These calculated values have been blurred a little, so none is exact.

For S on N's site next to a vacancy of N in wurtzite AlN (P63mc), we find the approximate HSE06 transition level ε(−1/0) measured down from the CBM to be about 0.73 eV.
In the case of a Hf vacancy in monoclinic HfO₂ (P2₁/c) (remark: v_Hf(+1) can rearrange into a lower defect; the host may rearrange around v_Hf(+1); a lower state of v_Hf(+1) may be missing; the host may rearrange around v_Hf(0)), the transition level ε(0/+1) measured down from the CBM from approximate HSE06 is 4.51 eV.
Method: approximate HSE06; property: transition level ε(−1/+2) measured down from the CBM; structure: N on O's site next to Ti on Zr's site in monoclinic ZrO2 (P21/c); value: 3.0 eV.
Based on approximate HSE06, the transition level ε(−1/0) measured down from the CBM for a Zn-for-Al substitution complexed with a La-for-Al substitution in corundum (Al₂O₃) is estimated at about 6.83 eV.
For an Y-for-Hf substitution complexed with a Si-for-Hf substitution in monoclinic HfO₂ (P2₁/c) (remark: the host may rearrange around Si_Hf–Y_Hf(+1)), we find the approximate HSE06 transition level ε(0/+1) measured down from the CBM to be about 5.0 eV.
